ML-r²SCAN+U predicts that AgCoF₅ [C2/c] (remark: without LO-TO splitting) has a highest phonon wavenumber at q = 0 (without LO–TO splitting) of 587 cm-1.

ML-r²SCAN+rVV10 gives PdAs2S4 [C2/c] (remark: without LO-TO splitting) a highest phonon wavenumber at q = 0 (without LO–TO splitting) of 408 cm-1.

ML-r2SCAN gives Mg3BiAsPdAu4 [I-42d] (remark: without LO-TO splitting) a highest phonon wavenumber at q = 0 (without LO–TO splitting) of 230 cm-1.

ML-r2SCAN predicts that Nd₃GaO₆ [Cmc2₁] (remark: without LO-TO splitting) has a highest phonon wavenumber at q = 0 (without LO–TO splitting) of 646 cm-1.

ML-r²SCANh gives Na₂Sn₄W₄SiO₁₆F₆ [P1] (remark: without LO-TO splitting) a highest phonon wavenumber at q = 0 (without LO–TO splitting) of 1030 cm-1.

ML-r2SCAN predicts that Sc₄W₂Ga₃C₃ [C2/c] (remark: without LO-TO splitting) has a highest phonon wavenumber at q = 0 (without LO–TO splitting) of 699 cm-1.

ML-r2SCAN predicts that AuSi₅ [F4̄3m] (remark: without LO-TO splitting) has a highest phonon wavenumber at q = 0 (without LO–TO splitting) of 475 cm-1.

ML-r²SCAN+rVV10 predicts that Sn₃Sb₂As₄Se₉S₉ [P2/m] (remark: without LO-TO splitting) has a highest phonon wavenumber at q = 0 (without LO–TO splitting) of 356 cm-1.

ML-r2SCAN predicts that Ca2N2F [C2/c] (remark: without LO-TO splitting) has a highest phonon wavenumber at q = 0 (without LO–TO splitting) of 1293 cm-1.

ML-r2SCAN gives BaTiRhP2 [I-4m2] (remark: without LO-TO splitting) a highest phonon wavenumber at q = 0 (without LO–TO splitting) of 377 cm-1.

ML-r²SCAN+rVV10 gives Sr6Sc5Ga3Te10O15 [Pccm] (remark: without LO-TO splitting) a highest phonon wavenumber at q = 0 (without LO–TO splitting) of 736 cm-1.

ML-r2SCAN gives La₆TaO₁₂ [P1̄] (remark: without LO-TO splitting) a highest phonon wavenumber at q = 0 (without LO–TO splitting) of 658 cm-1.

ML-r2SCAN predicts that CdGa2Se4 [I-42m] (remark: without LO-TO splitting) has a highest phonon wavenumber at q = 0 (without LO–TO splitting) of 252 cm-1.

ML-r²SCAN+U gives CuSc₃O₅ [Pbam] (remark: without LO-TO splitting) a highest phonon wavenumber at q = 0 (without LO–TO splitting) of 719 cm-1.

ML-r2SCAN gives Y₂Ag₂In [C2/c] (remark: without LO-TO splitting) a highest phonon wavenumber at q = 0 (without LO–TO splitting) of 168 cm-1.

ML-r2SCAN gives Sc24WSe3O48 [Pmmn] (remark: without LO-TO splitting) a highest phonon wavenumber at q = 0 (without LO–TO splitting) of 802 cm-1.

ML-r2SCAN gives La₃N₂ [Immm] (remark: without LO-TO splitting) a highest phonon wavenumber at q = 0 (without LO–TO splitting) of 361 cm-1.

ML-r2SCAN gives La2Er3Mn8Be12Ir5 [Cm] (remark: without LO-TO splitting) a highest phonon wavenumber at q = 0 (without LO–TO splitting) of 581 cm-1.

ML-r²SCANh predicts that Rb₂PbUO₆ [Ima2] (remark: without LO-TO splitting) has a highest phonon wavenumber at q = 0 (without LO–TO splitting) of 749 cm-1.

ML-r²SCAN+rVV10 gives TeOF2 [I41/acd] (remark: without LO-TO splitting) a highest phonon wavenumber at q = 0 (without LO–TO splitting) of 780 cm-1.

ML-r2SCAN predicts that CuAsSe [Pnma] (remark: without LO-TO splitting) has a highest phonon wavenumber at q = 0 (without LO–TO splitting) of 255 cm-1.

ML-r²SCAN+U gives ZnMnF4 [I41md] (remark: without LO-TO splitting) a highest phonon wavenumber at q = 0 (without LO–TO splitting) of 490 cm-1.

ML-HSE06 predicts that Tm₂Te₄O₁₁ [C2/c] (remark: without LO-TO splitting) has a highest phonon wavenumber at q = 0 (without LO–TO splitting) of 820 cm-1.

ML-r2SCAN predicts that Pb₂WO₂(PO₄)₂ [C2] (remark: without LO-TO splitting) has a highest phonon wavenumber at q = 0 (without LO–TO splitting) of 1141 cm-1.